K2SrS2 (P-3m1) was studied in ML-r2SCAN+rVV10, where its DOS effective mass m*_DOS (holes) equals 4.8 m0.

Within ML-r2SCAN+rVV10, AsN3 (P-1) is found to have a DOS effective mass m*_DOS (holes) of 2.87 m0.